Estimates, from a fitted model

# ML-estimated elastic stiffness c_44 [GPa]; ML-estimated total thermal conductivity [W/(m K)]; ML-estimated volume per atom [Å³]; ML-estimated bulk modulus [GPa]; ML-estimated enthalpy of formation [eV/atom]
La0.2Mg0.8, 27.6 17 26.8 38 -0.12
F$_{2}$, 1.66 2.3 15.15 4.0 -0.22
CdPt2Sr, 35.6 47 21.2 90 -0.60
Mg$_{0.7}$Fe$_{0.3}$CO$_{3}$, 44.9 4.2 9.78 110 -2.06
BaCsF$_{3}$, 13.8 1.5 23.5 37 -3.64
Fe$_{2}$CCl$_{2}$, 7.9 4.0 16.67 33 -0.53
Ti$_{0.96}$V$_{0.04}$ (Im$\bar{3}$m, cubic), 40.9 15 17.55 100 0.01
Cu$_{0.63}$Fe$_{0.37}$O, 24.7 6.7 11.03 140 -1.18